Rough figures, taken from calculations and perturbed at random

Calculations on mobile interstitial Sn carrying total charge 0 in ZnS in F-43m (zinc-blende) with approximate r2SCAN (remark: The lowest form's or the saddle's largest moves, in the smaller cell and then in HSE06, add up to over 0.8 Å, so HSE06's value is less sure) yield a migration barrier (in all three dimensions) of 0.55 eV.
With approximate r2SCAN, we obtain for Si_Ir with a neighbouring V_Ir in Ir (fcc) a rate-limiting migration barrier (in all three dimensions) of 1.73 eV.
Calculations on Si substituting Ag and migrating via a Ag vacancy in fcc Ag with approximate r2SCAN yield a migration energy (in all three dimensions) of 0.51 eV.
With approximate r2SCAN, we obtain for interstitial Ru atoms [+1] in SrTiO3 in I4/mcm (tetragonal, unpaired electrons: 1) (remark: The search reached its limit of time before it had tried every likely hop, so a lower path is likelier than usual; The lowest form's or the saddle's largest moves, in the smaller cell and then in HSE06, add up to over 0.8 Å, so HSE06's value is less sure) a kinetic barrier to long-range diffusion (in all three dimensions) of 1.72 eV.
Calculations on C on the O site paired with a O vacancy, q = -2 in GeO2 (α-quartz) with approximate HSE06 yield a hopping barrier for long-range diffusion (along [0 0 1]) of 3.14 eV.
With approximate HSE06, we obtain for the +1 state of Br_i in HfO2 in P21/c (monoclinic) a hopping barrier for long-range diffusion (within the (1 0 0) plane) of 1.83 eV.